{"formula": "Si(111)–HfNi2Si2 interface, with B segregated at the interface", "xc": "ML-r²SCAN with HSE06 band edges", "remark": "this method failed a lab check", "n-type SBH [eV]": 0.6}
{"formula": "Pd5B2 on Si(001), with segregated Ga", "xc": "ML-r²SCAN with HSE06 band edges", "remark": "this method failed a lab check", "n-type SBH [eV]": 0.6}
{"formula": "Ge(111)–CrSi interface", "xc": "ML-r²SCAN with HSE06 band edges", "remark": "this method failed a lab check", "n-type SBH [eV]": 0.6}
{"formula": "Ge(110)–NbGe2 interface", "xc": "ML-r²SCAN with HSE06 band edges", "remark": "this method failed a lab check", "n-type SBH [eV]": 0.6}